| Compound | Symmetry | Method | Maximum spin moment within an atomic sphere [Bohr magnetons] |
|---|---|---|---|
| GeBaMoO6 | Pc, no. 7 | ML-r2SCAN+U | 0.78 |